A fitted model's guesses for known or invented materials (not calculations):

When Li$_{4}$Y$_{3}$AsS$_{8}$ (space group R-3m) is calculated with ML-r2SCAN shifted to the HSE06 gap, the birefringence at long wavelengths is 0.17. When SbBi$_{3}$Se$_{6}$ (space group I-4m2) is calculated with ML-r2SCAN+rVV10 and r2SCAN, the electron Frohlich coupling is 0.7. We ran ML-r2SCAN+rVV10 on Er$_{6}$HgBr$_{10}$ (erbium mercury bromide) (space group P-1) and found that its transverse sound speed is 1.5 km/s. When MoPt (space group I41/amd) is calculated with ML-DFT-r2SCAN, the highest plasma frequency is 5.9 eV. We ran ML-DFT-r2SCAN on ReGaFe (space group I4mm) and found that its cohesive energy with spin-orbit coupling is 4.8 eV/atom. We ran ML-DFT-r2SCAN on the Mn-Ir compound Mn$_{3}$Ir (space group Pbam) and found that its magnetisation is 0.54 T. We ran ML-r2SCAN+rVV10 with HSE06 band edges on CdCl$_{2}$(0001) (R-3m) on a ZrS$_{3}$(001) (P2$_{1}$/m) substrate and found that its conduction offset (film less substrate) is 0.7 eV. We ran ML-DFT-r2SCAN on CaSrAl$_{2}$Ge$_{2}$ (calcium strontium aluminum germanide) (space group P-3m1) and found that its permittivity at 633 nm (ε2) is 10. When Y$_{2}$GeBr$_{2}$ (space group R-3m) (T = 300 K) is calculated with ML-r2SCAN+rVV10, the median lifetime (heat carriers) is 14 ps. When YAlSiO$_{5}$ (space group C2/c) is calculated with ML-r2SCAN shifted to the HSE06 gap, the estimated onset above band gap is 0.37 eV. We ran ML-HSE06 + spin-orbit coupling on a Zn$_{0.5}$Mg$_{0.5}$S$_{0.5}$Se$_{0.25}$Te$_{0.25}$/AlAs heterostructure, coherently strained to (001)-oriented Al$_{0.5625}$Ga$_{0.4375}$As and found that its estimated first layer's gap is 2.5 eV. We ran ML-r2SCAN shifted to the HSE06 gap on Sr$_{2}$GaPO$_{6}$ (space group Fm-3m) and found that its estimated onset above band gap is 0.80 eV.